Ba2MnTiO6 [R-3m] was studied in ML-r2SCAN+U and HSE06, where its static εr equals 32.5. Within ML-r²SCAN, Ba2AlTaO6 [Fm-3m] is found to have a static εr of 23.7.